Estimates for ideal, clean interfaces

According to surrogate r2SCAN+rVV10, Ga(010) on WC-ended W2C(110) (ζ-Fe2N structure) (remark: this method has passed no lab check, and failed one on pairs that react) has a work of separation of 2.96 J/m².